Estimates, from a fitted model

For each compound: ML-estimated tensile modulus [GPa]; ML-estimated melting point [K]
Ta7Ir6 315 2740
K2Na3SnP3 37.5 971
Nd2SrLa2O7 143 2300
CoBTe (Cmcm) 131 1341
Fe3.61Ge0.39N0.86 187 1298